# Approximate values from a learned model for real and hypothetical materials (not calculations)

| formula | symmetry | method | electron Fröhlich coupling constant |
|---|---|---|---|
| Sr₄Sb₂O | I4/mmm | ML-r²SCAN+rVV10 and r²SCAN | 1.14 |
| strontium tetraborate | Pmn2₁ | ML-r2SCAN | 4.0 |
| InSbSe₃ | C2/m | ML-r²SCAN+rVV10 and r²SCAN | 0.88 |
| Ra2Zr2Ta6Hg2O23 | R-3m | ML-r2SCAN | 2.44 |